At the ML-r²SCAN+U level, Ca3CoNb2O9 (C2/m) shows an effective mass of electrons of 1.34 m_0.
At the ML-r²SCAN+U level, YNi2Sb2O7 (P-1) shows an effective mass of electrons of 1.49 m_0.
According to ML-r²SCAN+rVV10, KHgI₃·H₂O (Pna2₁) has an effective mass of electrons of 0.36 m_0.
At the ML-r2SCAN meta-GGA level, Fr2NaYbF6 (Fm-3m) shows an effective mass of electrons of 46 m_0.
According to ML-r2SCAN meta-GGA, Sc₂Si₂Ge₂O₁₁ (P-1) has an effective mass of electrons of 2.49 m_0.
At the ML-r2SCAN meta-GGA level, CsScTe2 (I-42d) shows an effective mass of electrons of 1.58 m_0.
According to ML-r²SCAN+U+rVV10, HgVI₃ (P-6c2) has an effective mass of electrons of 3.3 m_0.
According to ML-r²SCAN, without spin-orbit coupling, over all directions, YPuO₄ (P4/mmm) has an effective mass of electrons of 1.89 m_0.
According to ML-r²SCAN+U, CuZnMn3O8 (C2/m) has an effective mass of electrons of 2.38 m_0.
According to ML-r²SCAN+rVV10, BaZrSi₂O₇ (C2) has an effective mass of electrons of 3.0 m_0.
According to ML-r²SCAN+rVV10, Na2In2Te2S3 (P-1) has an effective mass of electrons of 0.38 m_0.
According to ML-r2SCAN meta-GGA, Na₆NiSe₄ (P6₃mc) has an effective mass of electrons of 5.6 m_0.
According to ML-r2SCAN meta-GGA, AgAlGeS₄ (I-4) has an effective mass of electrons of 0.74 m_0.
According to ML-r²SCAN+rVV10, NaNdSe₂ (R-3m) has an effective mass of electrons of 0.49 m_0.
According to ML-r2SCAN meta-GGA, Li2V2RuCO10 (P1) has an effective mass of electrons of 5.3 m_0.
At the ML-r²SCAN+rVV10 level, Ba₅In₂Se₆ (R-3m) shows an effective mass of electrons of 0.55 m_0.
According to ML-r²SCAN+rVV10, PbPtI₆ (P-31c) has an effective mass of electrons of 1.46 m_0.
According to ML-r²SCAN+rVV10, Rb₂GaP₂ (Pnma) has an effective mass of electrons of 1.25 m_0.
At the ML-r²SCAN+rVV10 level, In₄RuCl₄ (Cm) shows an effective mass of electrons of 0.77 m_0.
According to ML-r2SCAN meta-GGA, ZrV2O7 (C2/c) has an effective mass of electrons of 1.47 m_0.
At the ML-r2SCAN meta-GGA level, strontium molybdate (I4₁/a) shows an effective mass of electrons of 2.8 m_0.
At the ML-r²SCAN+rVV10 level, K₂GdScSe₄ (P-3m1) shows an effective mass of electrons of 0.82 m_0.
At the ML-r²SCAN+U level, CsSn3O9 (C2/m) shows an effective mass of electrons of 8.1 m_0.
According to ML-r2SCAN meta-GGA, Ba3Be2(HPO4)2(PO4)2·4H2O (P21/c) has an effective mass of electrons of 0.53 m_0.